Surrogate-model predictions

Calculations on the O_{As}-Nb_{In} associate in CuAu-I ordered In0.5Ga0.5As in P-4m2 (ordered arrangement of the alloy atoms) with ML-estimated HSE06 hybrid DFT yield an association energy for neutral defects (> 0 is attractive) of 0.49 eV.

Calculations on the N_{i}-S_{Ge} associate in Ge with surrogate HSE06 hybrid DFT yield an association energy for S_{Ge}^{×} + N_{i}^{×} → (S_{Ge}–N_{i})^{×} (> 0 is attractive) of 1.42 eV.

Calculations on the K_{i}-P_{N} associate in AlN with ML-HSE06 hybrid DFT yield an association energy for P_{N}^{••} + K_{i}^{•} → (P_{N}–K_{i})^{•••} (> 0 is attractive) of -0.65 eV.

With surrogate HSE06 hybrid DFT, we obtain for Ta on Ga's site next to interstitial Li in wurtzite GaN in P63mc an association energy for EF = Ev + Eg/2 (> 0 is attractive) of -0.83 eV.

With estimated HSE06 hybrid DFT, we obtain for In on Hf's site next to Se on O's site in monoclinic HfO2 in P21/c an association energy for In_{Hf}′ + Se_{O}^{×} → (In_{Hf}–Se_{O})′ (> 0 is attractive) of 0.56 eV.

Calculations on the P_{C}-Be_{C} associate in 4H-SiC in P63mc with ML-HSE06 hybrid DFT yield an association energy for EF = Ev + Eg/2 (> 0 is attractive) of 0.94 eV.

Calculations on B on Si's site next to F on Si's site in diamond cubic Si in Fd-3m with ML-HSE06 hybrid DFT yield an association energy for neutral defects (> 0 is attractive) of 1.65 eV.

Calculations on the Na_{Al}-F_{O} associate in α-Al2O3 in R-3c with surrogate HSE06 hybrid DFT yield an association energy for F_{O}^{•} + Na_{Al}′ → (F_{O}–Na_{Al})^{×} (> 0 is attractive) of 1.28 eV.